To the reader: each result here is what a machine-learned model estimates the named functional would give, not a calculation or measurement. Some random noise has been added.

This section concerns the complex formed when an extra N atom between lattice sites joins the SbV complex in silicon, whose interstitial trapping energy (energy before capture minus energy after, neutral charge states throughout) in surrogate HSE06 is 3.77 eV.
The interstitial trapping energy that surrogate HSE06 assigns to one Co atom in an interstitial position trapped by the vacancy-centred Bi4V cluster in germanium (remark: all defects neutral) is 0.73 eV.
[surrogate HSE06] The defect-pair binding energy for one Br atom in place of a host Si atom and substitutional Br on the Si site side by side in silicon (remark: all defects neutral) is 2.7 eV.
Based on surrogate HSE06, the overall binding energy for a monovacancy with two Ge and one C substituted in its first shell in silicon (remark: all defects neutral) is estimated at 1.45 eV.
The table lists the surrogate HSE06 neutral-pair binding energy (positive when the pair is more stable than its separate neutral parts) for a complex of the F interstitial and Pt on the Si sublattice at nearest-neighbour separation in SiGe, ordered as zinc blende (the real alloy is random) as 1.2 eV.
In surrogate HSE06, the binding energy associated with the nearest-neighbour configuration of Se at a site normally held by Ge and Bi on a host lattice site in germanium (remark: all defects neutral) is 0.8 eV.
If surrogate HSE06 is used for the first-neighbour pair formed by one Ta atom in an interstitial position and vanadium at an interstitial site in SiGe, ordered as zinc blende (the real alloy is random), the resulting pair binding energy (energy of the isolated neutral defects minus that of the neutral pair) is about 0.85 eV.
With exchange and correlation described by surrogate HSE06, the defect-pair binding energy (all species neutral, positive for attraction) for Re on the Ge sublattice paired with Hf at a site normally held by Si at nearest-neighbour distance in SiGe is 1.26 eV.
At the surrogate HSE06 level, the defect-defect binding energy for SiGe, ordered as zinc blende (the real alloy is random) containing one Sr atom in place of a host Si atom and Zn at a site normally held by Si as nearest neighbours (remark: all defects neutral) is 0.78 eV.
Result for SiGe (F-43m) containing one Se atom in place of a host Ge atom and a single Pt interstitial as nearest neighbours, surrogate HSE06 level, pair binding energy (energy of the isolated neutral defects minus that of the neutral pair): 0.9 eV.
The surrogate HSE06 data give the association energy (energy released on pairing, with all species neutral) for the first-neighbour pair formed by an extra Zn atom between lattice sites and a single Se atom replacing Si in SiGe, ordered as zinc blende (the real alloy is random) as 1.3 eV.
Surrogate HSE06 predicts the attachment energy (one extra neutral interstitial joining a neutral cluster, positive if bound) for the C_i defect held at a cluster of four As substituted next to a vacancy in Ge to be 0.44 eV.
When a substitutional W atom and the Cl_i defect on neighbouring sites in Ge (remark: all defects neutral) is treated with surrogate HSE06, the pairwise binding energy is 1.4 eV.
In this work, the pair binding energy for the nearest-neighbour pair of one Fe atom in place of a host Si atom and the Mg-on-Si substitution in silicon (remark: all defects neutral) at the surrogate HSE06 level is about 1.3 eV.
According to surrogate HSE06, the interstitial binding energy (relative to the existing neutral cluster and a distant neutral interstitial, positive if bound) for a vacancy whose nearest neighbours include three Sb in silicon after capturing one Sc atom in an interstitial position equals 1.80 eV.
Next is the Ru_i defect paired with the Li-on-Ge substitution at nearest-neighbour distance in Ge (Fd-3m), where surrogate HSE06 puts the pair binding strength (energy by which the neutral pair lies below its separate neutral constituents) at about 2.1 eV.
